Estimates for ideal, clean interfaces

formula; theory; remark; work per unit area to separate the interface into two free surfaces [J/m2]
P4/mmm FePt (001) with a Pm3̄m FeNi₃ (100) overlayer; ML-estimated r2SCAN+rVV10; -; 5.1
Fm-3m Co(111) on P42/mnm MgF2(110); ML-estimated r2SCAN+rVV10; this method failed a lab check: work of separation; 0.61
I4/mmm MoSi₂ (110) with a Fm3̄m Pb (111) overlayer; ML-estimated r2SCAN+rVV10; -; 1.56
R3̄m B₁₃C₂ (0001) with a P4₂/mnm MoO₂ (100) overlayer; ML-estimated r2SCAN+rVV10; -; 3.99
Pm3̄m TbZn (111) with an I4/mcm Ta₅Ge₃ (110) overlayer; ML-estimated r2SCAN+rVV10; -; 3.34
P-6m2 WC(10-10) on Pm-3n V3Si(100); ML-estimated r2SCAN+rVV10; -; 5.33
Cmc2₁ BaZnF₄ (010) with a P2₁/m ZrTe₃ (001) overlayer; ML-estimated r2SCAN+rVV10; this method failed a lab check: work of separation; 0.23
C2/m TaSb2(20-1) on Pna21 BeSiN2(100); ML-estimated r2SCAN+rVV10; this method failed a lab check: work of separation; 1.48